# Surrogate-model predictions for known or invented materials

[ML-r²SCAN] AgLuF4 (P3, #143): static permittivity = 11.6